Compound	Symmetry	Case	Theory	Remark	Result
CaRh2P2	P3221	neutral Ca vacancy, Ca-rich	ML-r²SCAN	-	energy of formation 3.89 eV
orthorhombic CrAlMgSe$_{4}$	#74	-	ML-GGA-PBEsol	-	G 28.6 GPa
trigonal Al$_{4}$SiSb$_{8}$	#143	C$_{Sb}$	ML-r2SCAN with HSE06 band edges	further charges may be stable	trap level E$_{t}$ − E$_{v}$ (0/1−) 0.04 eV
a-In–Ga–As–Te–S (20 at.% In, 17 at.% Ga, 13 at.% As, 44 at.% Te and 6 at.% S)	-	-	ML-r2SCAN+D3	a learned potential made the glass	ΔE$_{f}$ -0.28 eV atom⁻¹
I4/mcm KN3(112) on F-43m GaSb(110)	-	-	ML-r2SCAN+rVV10 with HSE06 band edges	-	band offset VBM(KN$_{3}$) − VBM(GaSb) -3.01 eV
amorphous Si72S28	-	-	ML-r²SCAN	a learned potential made the glass	energy of formation -0.11 eV atom⁻¹
monoclinic CuLiCl$_{4}$(001) surface	#14	-	ML-r2SCAN+rVV10	-	surface energy 0.16 J m-2
monoclinic PtHgNb$_{2}$Ta$_{2}$O$_{12}$(001) surface	#15	-	ML-r2SCAN+U	-	valence band maximum below the vacuum level 6.56 eV
TaScCa2Cl2O5	P2/c, no. 13	-	ML-r2SCAN, quasi-harmonic to first order	-	mean linear thermal expansion coefficient at 300 K from r2SCAN 10.1 10⁻⁶/K
trigonal YCu$_{3}$O$_{6}$H$_{6}$Cl$_{3}$	#164	-	ML-HSE	-	estimated bandgap 3.83 eV
amorphous Ti–Hf–B alloy (56 at.% Ti, 10 at.% Hf and 34 at.% B)	-	-	ML-r²SCAN	a learned potential made the glass	energy of formation -0.31 eV atom⁻¹
Mn2IrMg	P1	-	ML-r²SCAN	-	estimated bandgap 0.00 eV